formula  space group  system  functional  remark  result
monoclinic Se(TeO3)2  P21/c, monoclinic  Br substitutional on O  ML-r²SCAN with HSE06 band edges  further charges may be stable  transition level ε(0/-) measured from the VBM 2.38 eV
orthorhombic Cs2K4Hg3H12(011)  Pnnm, orthorhombic  -  ML-r²SCAN  -  ionization energy 4.40 eV
tetragonal Ti6RhN4  I4/mmm, tetragonal  -  ML-r²SCAN  -  electron-phonon resistivity at 300 K 35.7 uOhm cm
Na2Li2CeO4  C2/m  O migration by the vacancy mechanism, charge: -2, path: the easiest  ML-r²SCAN on a learned potential's paths  -  migration barrier 0.76 eV
tetragonal IrCu(001)  P4/mmm, tetragonal  -  ML-r²SCAN  -  γ_surf 2.21 J/m2
orthorhombic ordered Bi2Te2.5Se0.5(010)  Aea2, orthorhombic  -  ML-r²SCAN+rVV10  -  γ_surf 0.41 J/m2
1L PbI2/Os(10-10)  -  -  ML-r²SCAN+rVV10  -  unrelaxed work of separation W_sep 0.85 J/m2
hexagonal Dy3IrSi3Ge2  P-62m, hexagonal  -  ML-r²SCAN  -  electron-phonon resistivity at 300 K 51 uOhm cm
monoclinic Mg6TeS5(130)  C2/m, monoclinic  from the bulk band edges  ML-r²SCAN  -  ionization energy 5.01 eV
Y4Ge10Sb2Te12Se3  P-3m1  -  ML-HSE06+D3  -  enthalpy of formation -0.62 eV atom⁻¹
monoclinic NH4FeBP2O8(OH)  P21/c, monoclinic  -  ML-HSE06  -  electronic contribution to the dielectric constant 2.70
hexagonal K3Sb(0001)/monoclinic BiVO4(010)  -  -  ML-r²SCAN+rVV10  this method failed a lab check  separation work 0.70 J/m2
amorphous Ca0.48Zr0.23Si0.29 alloy  -  -  ML-r²SCAN  a learned potential made the glass  mass per unit volume 2.74 g/cm^3
interface of BiLuO3 with KTaO3 on a (001) SrTiO3 substrate  -  -  an ML model of a dielectric-dependent hybrid + SOC  this method failed a lab check  valence band offset (BiLuO3 relative to KTaO3) 1.30 eV
orthorhombic PbZrO3(011) with a monoclinic CoGe(110) overlayer  -  -  ML-r²SCAN+rVV10 with HSE06 band edges  this method failed a lab check  Schottky barrier to the conduction band 1.39 eV
amorphous In43Se57  -  -  ML-r²SCAN+rVV10  a learned potential made the glass  tensile modulus 36.8 GPa